Estimates, from a fitted model

# ML-estimated rigidity modulus [gigapascals]; ML-estimated Debye θ [kelvins]
Eu2GeSb2: 24.7, 197
Hg3Sr2: 16.6, 157
Mn0.98Mg0.01Ca0.01C0.98B0.02O3: 47.2, 526
SiC1.017Cu0.0008B0.0142: 182, 1088
Cu1.8Se0.9S0.1: 18.2, 204
Dy2SrB2O7: 56, 443
TiCaBO4 [I4mm, tetragonal]: 53, 570
Hf4BN3: 178, 490
Sc2Si2S7: 24.5, 342
Cd2SiH2O5: 28.1, 348
Ag0.94Ge0.06: 28.5, 213
TiGa2: 70, 434
Co1.68Sb1.32O4: 37.6, 346
Pb0.037Zn0.703Fe0.18Mg0.08Al1.99O4: 101, 733
LiGaSi2N2O3: 69, 652
Al0.96In0.04N: 124, 891
Ba0.8Sr0.2AgAs [P63/mmc]: 31.4, 224
Cr0.9Fe0.1MnNi: 70, 419
Nd2HoTe2Cl5: 21.7, 212
Ba0.3Sr0.7LaNiO4: 62, 381
Ba2HoZn3O7: 51, 359
Lu0.09Ce0.91VO4: 45.1, 405
Hg2HfGe: 35.4, 188
K2PI2Br3: 5.8, 125
LiLu: 15.5, 196
MnCr0.8Co1.2O4: 62, 509
Li2MgGe: 35.5, 463
Dy3TlSnS7: 28.7, 248
NiAs2Al2S7: 17.6, 256
NdAl3P4: 43.7, 420
CsTl7Be3O13: 27.6, 230
CdTiNi2Sb2: 46.3, 299